Estimated by a model fitted to DFT

Within ML-estimated r²SCAN+rVV10, P213 CoSi(100) on R-3m RbSmSe2(0001) (remark: this method failed a lab check: work of separation) is found to have a work of separation W_sep of 0.36 J m-2.
Within ML-estimated r²SCAN+rVV10, the rhombohedral CuGaO2 (01-12)/tetragonal InGaP2 (100) [zincblende (110)] interface is found to have a work of separation W_sep of 0.55 J m-2.
Within ML-estimated r²SCAN+rVV10, the marcasite-type NiSb2 (010)/B2 TiTc (110) interface is found to have a work of separation W_sep of 2.49 J m-2.
the α-Ta (111)/orthorhombic YCuS2 (001) interface was studied in ML-estimated r²SCAN+rVV10 (remark: this method failed a lab check: work of separation), where its work of separation W_sep equals 1.91 J m-2.
Within ML-estimated r²SCAN+rVV10, the hexagonal BaAgSb (10-10)/emplectite BiCuS2 (001) interface is found to have a work of separation W_sep of 0.81 J m-2.
Within ML-estimated r²SCAN+rVV10, Cmcm FeAl6(001) on P63/mcm Zr5Ge3(10-10) is found to have a work of separation W_sep of 3.4 J m-2.
the rhombohedral Ba3As2O8 (01-12)/orthorhombic LaGaO3 (001) interface was studied in ML-estimated r²SCAN+rVV10, where its work of separation W_sep equals 1.1 J m-2.
Within ML-estimated r²SCAN+rVV10, the cubic ScAs (100)/rhombohedral SrNiF6 (11-20) interface (remark: this method failed a lab check: work of separation) is found to have a work of separation W_sep of 2.61 J m-2.
Within ML-estimated r²SCAN+rVV10, the CrB-type NiB (110)/AlB2-type YSi2 (10-11) interface is found to have a work of separation W_sep of 3.05 J m-2.
Within ML-estimated r²SCAN+rVV10, the cubic Na2Se (110)/cubic CsPbF3 (110) interface is found to have a work of separation W_sep of 0.59 J m-2.
Within ML-estimated r²SCAN+rVV10, the tetragonal VNi3 (101)/cubic Ge (111) interface (remark: this method failed a lab check: work of separation) is found to have a work of separation W_sep of 3.62 J m-2.
the hexagonal Ho (10-11)/hexagonal WB2 (0001) interface was studied in ML-estimated r²SCAN+rVV10, where its work of separation W_sep equals 3.93 J m-2.
Pm-3m NiAl(110) on Pnma Ca3SiO(100) was studied in ML-estimated r²SCAN+rVV10 (remark: this method failed a lab check: work of separation), where its work of separation W_sep equals 1.29 J m-2.
Within ML-estimated r²SCAN+rVV10, the β-Mo2N (100)/CaCu5-type ThIr5 (10-10) interface is found to have a work of separation W_sep of 4.08 J m-2.
the CaCu5-type ThIr5 (10-10)/hexagonal Ti2AlC (0001) interface was studied in ML-estimated r²SCAN+rVV10, where its work of separation W_sep equals 5.68 J m-2.
the cubic NbN (100)/cubic VN (100) interface was studied in ML-estimated r²SCAN+rVV10, where its work of separation W_sep equals 1.97 J m-2.
Within ML-estimated r²SCAN+rVV10, the rhombohedral HgIn (01-12)/orthorhombic V6Si5 (010) interface is found to have a work of separation W_sep of 2.03 J m-2.
F-43m TmNiSb(100) on F-43m CdTe(100) was studied in ML-estimated r²SCAN+rVV10, where its work of separation W_sep equals 1.53 J m-2.
the cubic ZrC (100)/pyrite-type PdAs2 (110) interface was studied in ML-estimated r²SCAN+rVV10, where its work of separation W_sep equals 1.71 J m-2.
the orthorhombic Fe3C (110)/monoclinic MgV2O6 (001) interface was studied in ML-estimated r²SCAN+rVV10 (remark: this method failed a lab check: work of separation), where its work of separation W_sep equals 1.61 J m-2.
the chalcopyrite CaGeN2 (100)/tetragonal ZrO2 (001) interface was studied in ML-estimated r²SCAN+rVV10, where its work of separation W_sep equals 2.06 J m-2.
Within ML-estimated r²SCAN+rVV10, I4/mcm Ir3Si(001) on Fm-3m ScS(100) is found to have a work of separation W_sep of 3.16 J m-2.
the hexagonal ScTe (10-11)/hexagonal YB2 (10-10) interface was studied in ML-estimated r²SCAN+rVV10, where its work of separation W_sep equals 3.27 J m-2.
the cubic Ba2MgWO6 (110)/rhombohedral BaTiO3 (11-20) interface was studied in ML-estimated r²SCAN+rVV10, where its work of separation W_sep equals 0.94 J m-2.
the rock-salt MgO (100)/cubic MgS (100) interface was studied in ML-estimated r²SCAN+rVV10, where its work of separation W_sep equals 0.48 J m-2.
Al3Sc (111) on Ti2N (101) was studied in ML-estimated r²SCAN+rVV10 (remark: this method has passed no lab check, and failed one on pairs that react), where its work of separation W_sep equals 2.99 J m-2.
Within ML-estimated r²SCAN+rVV10, the cubic Mo3Si (110)/rhombohedral AgInO2 (01-12) interface (remark: this method failed a lab check: work of separation) is found to have a work of separation W_sep of 2.71 J m-2.
Within ML-estimated r²SCAN+rVV10, Fd-3m LaRu2(111) on P-1 Mg2V2O7(001) (remark: this method failed a lab check: work of separation) is found to have a work of separation W_sep of 1.64 J m-2.
Within ML-estimated r²SCAN+rVV10, F-43m LiAlSi(110) on F-43m ZnTe(110) is found to have a work of separation W_sep of 1.32 J m-2.
P63/mmc Sr(10-10) on P3121 BeF2(10-11) was studied in ML-estimated r²SCAN+rVV10 (remark: this method failed a lab check: work of separation), where its work of separation W_sep equals 0.87 J m-2.
the cubic ThN (100)/hexagonal LiO (10-12) interface was studied in ML-estimated r²SCAN+rVV10 (remark: this method failed a lab check: work of separation), where its work of separation W_sep equals 6.52 J m-2.
Within ML-estimated r²SCAN+rVV10, F-43m InAs(100) on Fm-3m CaSe(100) is found to have a work of separation W_sep of 0.78 J m-2.